Every entry in this file is a machine-learned estimate of what the listed functional would return, not a calculated or measured result. Some random noise has been added.

Applied to the interface between Au(001) and α-cristobalite-type SiO2(101) containing Cr at an areal density of 2.4 nm^-2 (remark: this method failed a lab check: a work of adhesion's change between two substrates), ML-r2SCAN+rVV10 gives the impurity-modified work of separation as about 0.4 J/m2.
For an interstitial Na atom at the interface of Yb on Ge(110) (remark: an idealized interface), ML-r2SCAN gives the segregation energy per atom (most stable interface position minus a position inside the semiconductor) as -2.1 eV.
Question: For one Al atom in an interstitial position at the interface between amorphous Ta0.7La0.3O2.2 and Si(001) (remark: an idealized interface; a learned potential made the glass), what is the dopant segregation energy (positive if the dopant prefers the semiconductor interior to every interface site) in ML-r2SCAN? Answer: -2.69 eV.
Method: ML-r2SCAN; property: segregation energy (energy change on moving the dopant from inside the semiconductor to its most stable interface site); structure: an interface between Nb3Ge (A15) and Ge(110) containing interstitial Sc (remark: an idealized interface); value: -2.7 eV.
The ML-HSE06 number for the interstitial binding energy (relative to the existing neutral cluster and a distant neutral interstitial, positive if bound) of a vacant site bordered by three Sb in substitutional positions in Ge (Fd-3m) with the Cr interstitial attached is 1.93 eV.
